At the ML-r²SCAN+rVV10 with HSE06 band edges level, Zn (0001)/rutile-structured ZnF₂ (100) shows an electron barrier of 0.43 eV.

At the ML-r²SCAN+rVV10 level, HgTl₈S₄ in R3̄m, no. 166 shows a formation energy of -0.33 eV per atom.

According to ML-r²SCAN+rVV10, N7H8Br2 in P-1 has a mean electron effective mass of 5.1 electron masses.

According to ML-HSE06, CuBe2CoO4 in P63/mmc has a predicted band gap of 3.65 eV.

At the ML-r²SCAN+rVV10 level, ordered BaLuAuSe₁.₅S₁.₅ in Cmcm, no. 63 shows a hole mass of 0.63 m_e.

At the ML-r²SCAN+rVV10 level, Cs2Zr(BO3)2 in P-1 shows a hole mass of 3.9 m_e.

At the ML-r²SCAN+rVV10 level, BiSn₂Ga₃O₈ in Ama2, no. 40 shows a mean lattice thermal conductivity with one isotope of each element at 300 K by the Boltzmann equation in r2SCAN of 2.14 W/(m K).

At the ML-r²SCAN+rVV10 level, Si₂₄H₃₀N₄O₆P₂ in P1̄, no. 2 shows a hole mass of 4.5 m_e.

At the ML-r²SCAN level, Li₁₆Na₅I₁₇Cl₈ in R3̄m, no. 166 (at a temperature of 300 K) shows an isotopically pure lattice thermal conductivity of 0.57 W/(m K).

At the ML-r²SCAN with HSE06 band edges level, a V₃Si/4H-SiC (0001) Schottky junction (remark: this method failed a lab check) shows an electron barrier of 0.93 eV.

At the ML-r²SCAN+U level, UFe₃O₈ in P1, no. 1 (remark: without LO-TO splitting) shows a highest zone-center phonon frequency of 772 cm⁻¹.

According to ML-r²SCAN+rVV10 with HSE06 band edges, the BaPdS₂ (010)/rhombohedral InSe (0001) interface has a valence offset (film less substrate) of 0.77 eV.

According to ML-HSE06 + spin-orbit coupling, the In₀.₁₈₇₅Al₀.₂₅Ga₀.₅₆₂₅N–Al₀.₁₂₅Ga₀.₈₇₅N heterointerface, pseudomorphic on Al₀.₁₈₇₅Ga₀.₈₁₂₅N(0001) (remark: this method failed a lab check) has an electron barrier from the first layer into the second of 0.39 eV.

At the ML-r²SCAN level, a PdZn/F-terminated diamond (001) Schottky junction shows an interface energy of -2.94 J/m².

According to ML-r²SCAN, the (10-13) surface of GeIn in P6/mmm has a work function of 4.21 eV.

According to an ML model of a dielectric-dependent hybrid + spin-orbit coupling, the PbZr₀.₂₅Ti₀.₇₅O₃–K₀.₅Ag₀.₅Ta₀.₂₅Nb₀.₇₅O₃ heterointerface, pseudomorphic on BaTiO₃(001) (remark: this method failed a lab check) has a hole barrier from the first layer into the second of 0.64 eV.

At the ML-PBEsol level, the (101̄2) NpCrAgO₆ surface in P3̄1c, no. 163 shows a work function of 6.16 eV.

At the ML-r²SCAN+U and PBEsol+U level, scandium niobate in C2/c, no. 15 shows an electronic permittivity of 5.49.

According to ML-r²SCAN, HgSn₂SrF₈ in P1̄, no. 2 has an electronic permittivity of 3.11.

According to ML-r²SCAN, ISbF₆ in P4₂/mcm, no. 132 has a mean electron effective mass of 1.06 electron masses.

At the ML-HSE06 level, K2LiCoH6 in Fm-3m shows a predicted band gap of 4.27 eV.

According to ML-r²SCAN+rVV10 with HSE06 band edges, As-site Sn in As₂Se₂O in C2/m, no. 12 (growth conditions most conducive to defect formation) (remark: further charges may be stable) has a formation energy with Fermi level in mid gap of 0.71 eV.

According to ML-r²SCAN with HSE06 band edges, the O vacancy in PtMgO₃ in R3̄, no. 148 (remark: further charges may be stable) has a transition level above valence band (0/-1) of 2.73 eV.

At the ML-r²SCAN+rVV10 with HSE06 band edges level, the SrCO₃ (101)/MgTi₂O₅ (001) interface shows a valence offset (film less substrate) of -0.24 eV.

According to ML-r²SCAN, MgPt3(SeO4)6 in R3 (at 300 K) has an isotopically pure lattice thermal conductivity of 1.52 W/(m K).

At the ML-HSE06 + spin-orbit coupling level, the In₀.₂₅Al₀.₇₅As₀.₄₃₇₅P₀.₅₆₂₅–GaAs₀.₂₅P₀.₇₅ heterointerface, pseudomorphic on GaAs(001) (remark: this method failed a lab check) shows an electron barrier from the first layer into the second of 0.07 eV.

According to ML-HSE06 + spin-orbit coupling, the Ge₀.₈₇₅Sn₀.₁₂₅–Zn₀.₉₃₇₅Mg₀.₀₆₂₅S₀.₇₅Te₀.₂₅ heterointerface, pseudomorphic on Ge(001) (remark: this method failed a lab check) has an electron barrier from the first layer into the second of 0.22 eV.

According to ML-r²SCAN+rVV10 with HSE06 band edges, the AlWO₄ (201̄)/BP (110) interface has a valence offset (film less substrate) of -1.16 eV.

According to ML-r²SCAN, In₂Sr₈P in C2/m, no. 12 has a bulk modulus of 19.8 GPa.

According to ML-HSE06, Ni₂Mn₃CoP₆O₂₄ in P1, no. 1 has a predicted band gap of 1.85 eV.

At the ML-r²SCAN level, melt-quenched amorphous Fe₀.₅La₀.₁₉Mn₀.₀₉B₀.₂₂ (remark: a learned potential made the glass) shows a formation energy of 0.06 eV/atom.

At the ML-r²SCAN level, Sr2SiO4 in P21/c shows a mean lattice thermal conductivity with one isotope of each element at 300 K by the Boltzmann equation in r2SCAN of 1.93 W/(m K).